ML estimates for possibly hypothetical materials (not calculations):

With ML-DFT (r2SCAN), we obtain for ScTlOsRhO7 (P21/m) an average linear thermal expansion coefficient at 300 K of 6 ppm/°C.
With ML-r²SCAN, quasi-harmonic to first order, we obtain for cubic TaRuSb (F-43m) an average linear CTE at 300 K (r2SCAN) of 6 ppm/°C.
Calculations on rhombohedral Na2Mg3Cl8 (R-3m) with ML-r²SCAN, quasi-harmonic to first order yield an average linear CTE at 300 K (r2SCAN) of 27 ppm/°C.
With ML-r²SCAN, quasi-harmonic to first order, we obtain for tetragonal RuIr2 (I4/mmm) an average linear CTE at 300 K (r2SCAN) of 7 ppm/°C.
Calculations on triclinic Sr4ZnGe10Os5Au2 (P-1) with ML-DFT (r2SCAN) yield an average linear thermal expansion coefficient at 300 K of 10 ppm/°C.
Calculations on orthorhombic UCoRh (Imma) with ML-r²SCAN, quasi-harmonic to first order yield an average linear CTE at 300 K (r2SCAN) of 12 ppm/°C.
Calculations on Mo5MnO12 (C2/m) with ML-r²SCAN, quasi-harmonic to first order yield an average linear CTE at 300 K (r2SCAN) of 6 ppm/°C.
Calculations on monoclinic Sr6Si2O (P2_1/c) with ML-r²SCAN, quasi-harmonic to first order yield an average linear CTE at 300 K (r2SCAN) of 16 ppm/°C.
With ML-r²SCAN+rVV10, we obtain for triclinic MgSc2TiSe6 (P-1) an average linear thermal expansion coefficient at 300 K of 14 ppm/°C.
With ML-r²SCAN+U, we obtain for CaNiO3 (Pnma) an average linear thermal expansion coefficient at 300 K of 10 ppm/°C.
Calculations on cubic O2Fe3Cr (P4_332) with ML-r²SCAN, quasi-harmonic to first order yield an average linear CTE at 300 K (r2SCAN) of 11 ppm/°C.
Calculations on tetragonal Ta2MoN2 (I4/mmm) with ML-r²SCAN, quasi-harmonic to first order yield an average linear CTE at 300 K (r2SCAN) of 5 ppm/°C.
Calculations on trigonal YTi3Nb2Si2As8 (P-3m1) with ML-r²SCAN, quasi-harmonic to first order yield an average linear CTE at 300 K (r2SCAN) of 9 ppm/°C.
With ML-DFT (r2SCAN), we obtain for tetragonal TiSnTe (P4/nmm) an average linear thermal expansion coefficient at 300 K of 14 ppm/°C.
Calculations on cubic Al7Mo (Im-3m) with ML-DFT (r2SCAN) yield an average linear thermal expansion coefficient at 300 K of 13 ppm/°C.
Calculations on cubic Y4MgAl12 (Im-3m) with ML-r²SCAN+rVV10, quasi-harmonic to first order yield an average linear CTE at 300 K (r2SCAN) of 13 ppm/°C.